Machine-learning estimates, not calculations

- Pm-3m TmIn3(100) on I4/mmm In(001): estimated r2SCAN+rVV10 work of separation 1.66 J/m²